ML-r²SCAN+rVV10 predicts that bilayer ThTe3 (remark: this method failed a lab check) has a work of separation of 0.294 J/m^2.
ML-r²SCAN with HSE06 band edges predicts that a HfH₂/BP(001) Schottky junction (remark: this method failed a lab check) has a Schottky barrier height for electrons of 0.92 eV.
ML-r2SCAN predicts that trigonal Sn₂Co₂Zn₃Ca in #143 has a predicted VBM–CBM gap of 0.00 eV.
ML-r2SCAN predicts that Ba2Mg4Ti5Mo in P-1 has a B_0 of 39.3 GPa.